Estimates, from a fitted model

Each compound, then its ML-estimated indentation hardness [HV]
SmEuAgS3 | 190
NbCr3S2O2 | 630
EuY2O4 | 800
B0.24Mo3.76 | 556
H5O2 | 110
ErPd1.2Co0.8Sn | 500
Fm-3m Ni0.43Rh0.57 | 160
Er3S (Pnma, no. 62) | 220
MnReNiRu | 430
TlNi3 | 360
BeAsRh | 680
YbRu2 | 390
MnN0.9024O0.0376 | 900
Sc2Fe2Ge2C | 800
Ta0.97Re0.03 | 200
Zr2Ni0.25Fe0.75 | 536
GdPdGe (P6_3/mmc, no. 194) | 470
Nd3Al5O12 | 1500
Sr4Tl2Cu2HgO10 | 470
CeSiRh3 | 590
Dy3MnAu5 | 340
Nb2PdTiSn2 | 574
Nb17Al8Cr17Fe17Cu8Ni33 | 676
Li3Eu3Pd3S2O15 | 594